A fitted model's guesses

We ran ML-r²SCAN+rVV10 on BaSrAuBi (space group F-43m) (remark: without LO-TO splitting) and found that its highest optical phonon frequency at Γ is 105 cm⁻¹.
When KLi6O6Sb (space group R-3) is calculated with ML-r²SCAN (remark: without LO-TO splitting), the highest optical phonon frequency at Γ is 680 cm⁻¹.
When CrS4Te (space group P2/m) is calculated with ML-r²SCAN+rVV10 (remark: without LO-TO splitting), the highest optical phonon frequency at Γ is 360 cm⁻¹.
We ran ML-r²SCAN+rVV10 on GeTe4Tm2 (space group Fd-3m) (remark: without LO-TO splitting) and found that its highest optical phonon frequency at Γ is 167 cm⁻¹.
When GeO8SrV2 (space group P-3) is calculated with ML-HSE (remark: without LO-TO splitting), the highest optical phonon frequency at Γ is 1016 cm⁻¹.
We ran ML-r²SCAN+U on CdGe2Na4Se6 (space group C2) (remark: without LO-TO splitting) and found that its highest optical phonon frequency at Γ is 308 cm⁻¹.
When CsFe2Nb3O24Sr7Ti3 (space group R3m) is calculated with ML-PBEsol+U (remark: without LO-TO splitting), the highest optical phonon frequency at Γ is 849 cm⁻¹.
When Al4Ca2CoO11Sc (space group P1) is calculated with ML-r²SCAN (remark: without LO-TO splitting), the highest optical phonon frequency at Γ is 842 cm⁻¹.
We ran ML-HSEsol on Br7GaS (space group Pc) (remark: without LO-TO splitting) and found that its highest optical phonon frequency at Γ is 393 cm⁻¹.
When TlC3ON3 (space group C2/c) is calculated with ML-r²SCAN (remark: without LO-TO splitting), the highest optical phonon frequency at Γ is 2181 cm⁻¹.
We ran ML-r²SCAN on YPdSeO6 (space group P-31c) (remark: without LO-TO splitting) and found that its highest optical phonon frequency at Γ is 714 cm⁻¹.
We ran ML-r²SCAN on Ta2N3F (space group P-1) (remark: without LO-TO splitting) and found that its highest optical phonon frequency at Γ is 940 cm⁻¹.
When AgBaF12PuZn (space group P-1) is calculated with ML-r²SCAN (remark: without LO-TO splitting), the highest optical phonon frequency at Γ is 603 cm⁻¹.
We ran ML-r²SCAN on Fe2Pd4Se12V3 (space group Imm2) (remark: without LO-TO splitting) and found that its highest optical phonon frequency at Γ is 314 cm⁻¹.
We ran ML-HSE on B2Cu2LaSe6Tl (space group P-3) (remark: without LO-TO splitting) and found that its highest optical phonon frequency at Γ is 739 cm⁻¹.
When Ca3Ga3Ge2O14Ta (space group P321) is calculated with ML-r²SCAN (remark: without LO-TO splitting), the highest optical phonon frequency at Γ is 854 cm⁻¹.
We ran ML-r²SCAN on Co7Fe3Pt20Sc2 (space group Fmmm) (remark: without LO-TO splitting) and found that its highest optical phonon frequency at Γ is 274 cm⁻¹.
We ran ML-r²SCAN on Ag4FeGe2MgS8 (space group Amm2) (remark: without LO-TO splitting) and found that its highest optical phonon frequency at Γ is 385 cm⁻¹.
We ran ML-r²SCAN+U on Na4CoO3 (space group Cc) (remark: without LO-TO splitting) and found that its highest optical phonon frequency at Γ is 621 cm⁻¹.
We ran ML-r²SCAN+rVV10 on Cu2O7Sr4 (space group Cmmm) (remark: without LO-TO splitting) and found that its highest optical phonon frequency at Γ is 629 cm⁻¹.
We ran ML-r²SCAN+U on RbGd3(SeO4)2(OH)6 (space group R-3m) (remark: without LO-TO splitting) and found that its highest optical phonon frequency at Γ is 3775 cm⁻¹.
We ran ML-r²SCAN+rVV10 on Cd11Hg4Se10S5 (space group P-1) (remark: without LO-TO splitting) and found that its highest optical phonon frequency at Γ is 293 cm⁻¹.
We ran ML-r²SCAN on C2Ge3O12Si (space group P1) (remark: without LO-TO splitting) and found that its highest optical phonon frequency at Γ is 1588 cm⁻¹.
When AcCoO6Sb (space group C2) is calculated with ML-r²SCAN+U (remark: without LO-TO splitting), the highest optical phonon frequency at Γ is 685 cm⁻¹.
We ran ML-r²SCAN+rVV10 on P4SiTl2Zn (space group I-42m) (remark: without LO-TO splitting) and found that its highest optical phonon frequency at Γ is 467 cm⁻¹.
When AsGeTe (space group Pnna) is calculated with ML-r²SCAN+rVV10 (remark: without LO-TO splitting), the highest optical phonon frequency at Γ is 298 cm⁻¹.
We ran ML-r²SCAN on Ba3CaY2Sb2O12 (space group R3) (remark: without LO-TO splitting) and found that its highest optical phonon frequency at Γ is 758 cm⁻¹.
When B3Cu2GeHgSe (space group Cm) is calculated with ML-r²SCAN (remark: without LO-TO splitting), the highest optical phonon frequency at Γ is 879 cm⁻¹.
We ran ML-PBE0 on LiBeInO3 (space group P21/c) (remark: without LO-TO splitting) and found that its highest optical phonon frequency at Γ is 894 cm⁻¹.
We ran ML-r²SCAN on CaIr2P2 (space group I4/mmm) (remark: without LO-TO splitting) and found that its highest optical phonon frequency at Γ is 429 cm⁻¹.
When GdOSeTl (space group P4/nmm) is calculated with ML-r²SCANh (remark: without LO-TO splitting), the highest optical phonon frequency at Γ is 453 cm⁻¹.
We ran ML-HSEsol on AlAs5Cd2Sc2SeZn (space group P1) (remark: without LO-TO splitting) and found that its highest optical phonon frequency at Γ is 339 cm⁻¹.